Surrogate-model predictions

Within ML-predicted r2SCAN+rVV10, tetragonal FePt(101) on top of cubic Pd(111) is found to have an ideal work of separation (W_sep) of 4.28 J/m2. cubic AlSb(111)B on top of orthorhombic SrCaSi(100) was studied in ML-predicted r2SCAN+rVV10, where its ideal work of separation (W_sep) equals 1.38 J/m2. Within ML-predicted r2SCAN+rVV10, Fm-3m Mg2Ge(110) on P212121 KAs(001) is found to have an ideal work of separation (W_sep) of 0.43 J/m2. cubic CsAu(110) on top of tetragonal Na4OI2(001) was studied in ML-predicted r2SCAN+rVV10, where its ideal work of separation (W_sep) equals 0.22 J/m2. cubic NdMg2(100) on top of cubic ZnTe(100) was studied in ML-predicted r2SCAN+rVV10 (remark: this method failed a lab check: work of separation), where its ideal work of separation (W_sep) equals 1.93 J/m2. Pm-3m TmIn3(100) on P4/nmm PaAs2(001) was studied in ML-predicted r2SCAN+rVV10, where its ideal work of separation (W_sep) equals 1.46 J/m2. Within ML-predicted r2SCAN+rVV10, cubic ThSe(100) on top of orthorhombic ZrSi2(001) is found to have an ideal work of separation (W_sep) of 1.61 J/m2. cubic BaNbO3(100) on top of cubic LaTe(100) was studied in ML-predicted r2SCAN+rVV10, where its ideal work of separation (W_sep) equals 1.15 J/m2. hexagonal Mo2GaC(0001) on top of tetragonal Zr5Te4(110) was studied in ML-predicted r2SCAN+rVV10, where its ideal work of separation (W_sep) equals 2.56 J/m2. Within ML-predicted r2SCAN+rVV10, P4/nmm PaAs2(001) on Pnma Cr3C(011) is found to have an ideal work of separation (W_sep) of 3.12 J/m2. Pm-3m ScPt(110) on C2/c GdNbO4(110) was studied in ML-predicted r2SCAN+rVV10 (remark: this method failed a lab check: work of separation), where its ideal work of separation (W_sep) equals 1.9 J/m2. Within ML-predicted r2SCAN+rVV10, cubic CuAu3(100) on top of orthorhombic Cr3C2(001) is found to have an ideal work of separation (W_sep) of 3.71 J/m2. Within ML-predicted r2SCAN+rVV10, cubic Ni3Si(100) on top of hexagonal PdTe(10-11) is found to have an ideal work of separation (W_sep) of 2.86 J/m2. P4/nmm ZrSiSe(001) on Pnnm CrB4(100) was studied in ML-predicted r2SCAN+rVV10, where its ideal work of separation (W_sep) equals 2.1 J/m2. Within ML-predicted r2SCAN+rVV10, cubic NbO(100) on top of orthorhombic Sr3Sn2O7(100) (remark: this method failed a lab check: work of separation) is found to have an ideal work of separation (W_sep) of 2.28 J/m2. orthorhombic BiTi8O7(010) on top of orthorhombic FeB(110) was studied in ML-predicted r2SCAN+rVV10, where its ideal work of separation (W_sep) equals 2.4 J/m2.